Values estimated by a neural network (not calculations).

Hf(0001)/rock salt-structured KCl(110) interface by ML-r2SCAN+rVV10 (remark: this method failed a lab check) -> separation work 0.6 J m⁻²
Cr(110)/anti-anatase-structured Mo2N(100) interface by ML-r2SCAN+rVV10 (remark: this method failed a lab check) -> separation work 3.9 J m⁻²
Cu(001)/anti-CdI2-structured Ta2C(01−11) interface by ML-r2SCAN+rVV10 (remark: this method failed a lab check) -> separation work 3.5 J m⁻²
Ni(111) on Si-ended Ti3SiC2(0001) (312 MAX structure) by ML-r2SCAN+rVV10 (remark: this method failed a lab check) -> separation work 4.4 J m⁻²
Na(110)/SiO2(110) (rutile type) interface by ML-r2SCAN+rVV10 (remark: this method failed a lab check) -> separation work 1.2 J m⁻²
Ca(111)/B-type pentoxide-structured Nb2O5(110) interface by ML-r2SCAN+rVV10 (remark: this method failed a lab check) -> separation work 2.6 J m⁻²
In(101)/rock salt-structured HfC(001) interface by ML-r2SCAN+rVV10 (remark: this method failed a lab check) -> separation work 1.6 J m⁻²
TiAl(101)/rock salt-structured VN(001) interface by ML-r2SCAN+rVV10 (remark: this method failed a lab check) -> separation work 2.4 J m⁻²
Pt(001)/α-MoB-structured WB(112) interface by ML-r2SCAN+rVV10 (remark: this method failed a lab check) -> separation work 4.7 J m⁻²
Ni(111) on AlF3(01−12) (rhombohedral trifluoride structure) by ML-r2SCAN+rVV10 (remark: this method failed a lab check) -> separation work 0.4 J m⁻²
Cu(111)/fluorite-structured CdF2(110) interface by ML-r2SCAN+rVV10 (remark: this method failed a lab check) -> separation work 1.0 J m⁻²
Pb(111)/C-terminated antiperovskite-structured Ti3AlC(001) interface by ML-r2SCAN+rVV10 (remark: this method failed a lab check) -> separation work 1.5 J m⁻²
Rh(111) on Na2O(110) (antifluorite structure) by ML-r2SCAN+rVV10 (remark: this method failed a lab check) -> separation work 1.2 J m⁻²
RuAl(110)/MnP-structured NiGe(111) interface by ML-r2SCAN+rVV10 (remark: this method failed a lab check) -> separation work 3.3 J m⁻²
Cu3Au(111)/Ta-terminated ε-Fe2N-structured Ta2N(10−11) interface by ML-r2SCAN+rVV10 (remark: this method failed a lab check) -> separation work 3.9 J m⁻²
Pb(001) on B-ended Ta2B(001) (CuAl2 structure) by ML-r2SCAN+rVV10 (remark: this method failed a lab check) -> separation work 1.7 J m⁻²
CuAu(101) on VN(110) (rock salt structure) by ML-r2SCAN+rVV10 (remark: this method failed a lab check) -> separation work 2.4 J m⁻²
Mo(110)/W5Si3-structured W5Si3(101) interface by ML-r2SCAN+rVV10 (remark: this method failed a lab check) -> separation work 4.9 J m⁻²
Au(001) on C-ended W2C(110) (ζ-Fe2N structure) by ML-r2SCAN+rVV10 (remark: this method failed a lab check) -> separation work 2.4 J m⁻²
AgMg(110)/berlinite-structured AlPO4(10−12) interface by ML-r2SCAN+rVV10 (remark: this method failed a lab check) -> separation work 0.7 J m⁻²
Na(110)/wurtzite-structured ZnO(11−20) interface by ML-r2SCAN+rVV10 (remark: this method failed a lab check) -> separation work 1.0 J m⁻²
Sc(0001)/Al2O3(11−20) (corundum type) interface by ML-r2SCAN+rVV10 (remark: this method failed a lab check) -> separation work 2.5 J m⁻²
Mg(0001) on MoB(112) (α-MoB structure) by ML-r2SCAN+rVV10 (remark: this method failed a lab check) -> separation work 2.4 J m⁻²
TiN(001) on N-ended MoN(11−20) (δ-MoN structure) by ML-r2SCAN+rVV10 (remark: this method failed a lab check) -> separation work 1.5 J m⁻²
Co(0001)/rutile-structured SnO2(101) interface by ML-r2SCAN+rVV10 (remark: this method failed a lab check) -> separation work 2.3 J m⁻²
RuAl(110)/Al-terminated 211 MAX-structured Nb2AlC(0001) interface by ML-r2SCAN+rVV10 (remark: this method failed a lab check) -> separation work 4.2 J m⁻²
Ni(001)/litharge-structured PbO(001) interface by ML-r2SCAN+rVV10 (remark: this method failed a lab check) -> separation work 1.1 J m⁻²
Ru(0001) on TiO2(100) (rutile structure) by ML-r2SCAN+rVV10 (remark: this method failed a lab check) -> separation work 1.3 J m⁻²
Na(110)/rhombohedral trifluoride-structured AlF3(01−12) interface by ML-r2SCAN+rVV10 (remark: this method failed a lab check) -> separation work 0.7 J m⁻²
Cu(111)/orthorhombic perovskite-structured LaScO3(001) interface by ML-r2SCAN+rVV10 (remark: this method failed a lab check) -> separation work 1.2 J m⁻²
CuAu(101)/BaO-terminated cubic perovskite-structured BaTiO3(001) interface by ML-r2SCAN+rVV10 (remark: this method failed a lab check) -> separation work 0.6 J m⁻²
Zn(0001) on MoC(10−11) (tungsten carbide structure) by ML-r2SCAN+rVV10 (remark: this method failed a lab check) -> separation work 2.4 J m⁻²